Approximate values: calculated results with some random noise added.

Question: For interstitial Na at the Ge/Si(111) interface (areal density 1.95 × 10¹⁴ cm⁻²), what is the segregation energy (from the interior of Si) in approximate DFT (r2SCAN)? Answer: -0.23 eV.
Result for the F–Ga complex (F_O–Ga_Mg) in rock salt MgO, approximate hybrid DFT (HSE06) level, binding energy (positive if they attract) (between neutral defects): 2.03 eV.
If you need the binding energy (positive if they attract) (N_O(-1) + N_O(-1) → N_O–N_O(-2)) for the N–N complex (N_O–N_O) in β-Ga₂O₃ (C2/m, #12), approximate DFT (r2SCAN) gives about -0.48 eV.
This section concerns substitutional Zn on the Al or Ga site at the Al₀.₂₅Ga₀.₇₅As/GaAs(001) heterointerface (areal density 1.56 × 10¹⁴ cm⁻²), whose segregation energy (from the interior of Al0.25Ga0.75As) in approximate hybrid DFT (HSE06) is -0.05 eV.
Turning to P migration by the vacancy mechanism in GaAs (F-43m, zinc-blende, on As's site, paired with a vacancy of As, charge +1), the approximate DFT (r2SCAN) top of the highest hop in which the guest moves amounts to 2.4 eV.
Applied to the Sb-doped a-Ti₀.₅₀(Si,Ge)0.50/Si₀.₅Ge₀.₅ interface (sample 12, dopant on Si site 6 of the film, next to 4 Ti, 1 Ge and 1 Si), approximate r2SCAN (VASP, relaxed, force limit: 0.01) gives the shift of the electron barrier as -0.1 eV.
Going by approximate r2SCAN with HSE06 band edges, the electron barrier for the HfRu–Cd₂SeTe(001) interface (remark: this method failed its lab check) should be about 0.08 eV.
The entry for AlAs0.5625P0.4375/In0.25Al0.75As on GaAs(001) records the approximate HSE06 + SOC electron barrier from the first layer into the second as about 0.2 eV.
As for Bi in place of Ge at the interface of GaAs on Ge(110) (1.46×10¹⁴ per cm²), the segregation energy (from the interior of Ge) with approximate DFT (r2SCAN) comes out at 0.06 eV.
Approximate DFT (r2SCAN) binding energy (positive if they attract) (Cl_O(+1) + Mg_Cu(+1) → Cl_O–Mg_Cu(+2)) for the Cl–Mg complex (Cl_O–Mg_Cu) in cuprite Cu₂O (remark: Cl_O–Mg_Cu can rearrange into a lower defect): about -0.2 eV.
The approximate r2SCAN (Ansatz, relaxing) result for the segregation energy per defect of a Σ3(112) twin boundary in Cu with Si occupying interstitial position 1 is about 0.51 eV.
We consider a Ta₃Rh gate electrode on HfO₂ (remark: a learned potential made the glass), for which the approximate DFT (r2SCAN) unrelaxed work of separation is 2.87 J/m².
